Estimates for ideal, clean interfaces

Calculations on SrTl(110) deposited on Cu₃TaS₄(110) with ML-estimated r2SCAN+rVV10 (remark: this method failed a lab check: work of separation) yield an interfacial work of separation of 1.46 J/m^2. With ML-estimated r2SCAN+rVV10, we obtain for BaMoO₃(100) deposited on cubic CdS(100) (remark: this method failed a lab check: work of separation) an interfacial work of separation of 1.5 J/m^2. Calculations on PdTe(101̄0) deposited on SrHfO₃(001) with ML-estimated r2SCAN+rVV10 (remark: this method failed a lab check: work of separation) yield an interfacial work of separation of 0.66 J/m^2. Calculations on LaOF(001) deposited on BaSiF₆(112̄0) with ML-estimated r2SCAN+rVV10 yield an interfacial work of separation of 0.96 J/m^2. With ML-estimated r2SCAN+rVV10, we obtain for Be(101̄0) deposited on NiSi(001) an interfacial work of separation of 3.04 J/m^2. Calculations on Ag(111) deposited on Ge(111) with ML-estimated r2SCAN+rVV10 (remark: this method failed a lab check: work of separation) yield an interfacial work of separation of 1.92 J/m^2. With ML-estimated r2SCAN+rVV10, we obtain for Fm-3m ThN(100) on Pm-3m CuAu3(110) an interfacial work of separation of 2.49 J/m^2. Calculations on AgCl(100) deposited on KF(100) with ML-estimated r2SCAN+rVV10 yield an interfacial work of separation of 0.42 J/m^2. Calculations on MgWO₄(1̄11) (wolframite type) with a Pd(001) overlayer with ML-estimated r2SCAN+rVV10 (remark: this method failed a lab check: a work of adhesion's change between two substrates) yield an interfacial work of separation of 0.94 J/m^2. Calculations on Lu₂O₃(110) deposited on Mg₂SiO₄(010) with ML-estimated r2SCAN+rVV10 yield an interfacial work of separation of 1.77 J/m^2. Calculations on V₈N(100) deposited on LiI(100) with ML-estimated r2SCAN+rVV10 (remark: this method failed a lab check: work of separation) yield an interfacial work of separation of 1.03 J/m^2. Calculations on NiAs(101̄1) deposited on W₂C(101) with ML-estimated r2SCAN+rVV10 yield an interfacial work of separation of 3.65 J/m^2.